Surrogate-model predictions for real and hypothetical materials.

compound, symmetry, case, theory, remark, result
La2Pd2Ag, P4/mbm, -, ML-r2SCAN, -, modulus of elasticity in shear 20.3 GPa
NbAl₃/Si(111) metal-semiconductor junction, -, -, ML-r2SCAN with HSE06 band edges, this method failed a lab check, n-type Schottky barrier height 0.50 eV
CaGa₂Se₂S₂(011), "Cccm, No. 66", -, ML-r2SCAN+rVV10, -, valence band maximum below the vacuum level 6.53 eV
Ni₂HgSe₃F₁₈, "R-3, No. 148", -, ML-r2SCAN+U, -, predicted band gap E_g 3.55 eV
Sr(001)/Al-terminated Ti₃AlC₂(0001) stack, -, -, ML-r2SCAN+rVV10, this method failed a lab check, work of separation 1.32 J/m²
CaNb₆N₄, "C2/m, No. 12", -, ML-r2SCAN, -, predicted band gap E_g 0.00 eV
ZrGe₂O₆, "C2/c, No. 15", "C atom occupying an O lattice site, growth conditions most conducive to defect formation", ML-r2SCAN with HSE06 band edges, further charges may be stable, ΔH_f (E_F = E_VBM + E_g/2) 4.18 eV
RbInTe₂(11-21), "P-62m, No. 189", -, "ML-BEEF-vdW, on RPBE's structures", -, N adsorption energy (BEEF-vdW) 2.00 eV
"RhSb/Si(100) metal-semiconductor junction, with Mg segregation", -, -, ML-r2SCAN, -, interfacial energy σ 0.19 J/m²
InGaN₂(010) [wurtzite (10-10)]/CaS(100) heterostructure, -, -, ML-r2SCAN+rVV10 with HSE06 band edges, -, valence band offset (InGaN₂ relative to CaS) 0.43 eV
In₀.₆₈₇₅Al₀.₁₂₅Ga₀.₁₈₇₅As/Al₀.₆₂₅Ga₀.₃₇₅Sb heterojunction on InP(110), -, -, ML-HSE06 with spin–orbit coupling, this method failed a lab check, conduction band offset (Al₀.₆₂₅Ga₀.₃₇₅Sb relative to In₀.₆₈₇₅Al₀.₁₂₅Ga₀.₁₈₇₅As) 0.69 eV
"crystalline WRu/a-ZrO₂ interface, with 4.5 O/nm² at the interface", -, -, ML-r2SCAN, a learned potential made the glass, rigid work of separation 3.00 J/m²
Ra₃Zn₅Sc₂O₁₁, "P2₁, No. 4", -, ML-r2SCAN, -, modulus of elasticity in shear 37.1 GPa
V₃MoRu₂, "R-3m, No. 166", -, ML-r2SCAN, -, modulus of elasticity in shear 115 GPa
Y2In9Pd6Pt3, P-3m1, (01-12) surface, ML-r2SCAN+rVV10, -, surface energy σ 1.24 J/m²
VIr on AlP(001), -, -, ML-r2SCAN with HSE06 band edges, this method failed a lab check, n-type Schottky barrier height 0.70 eV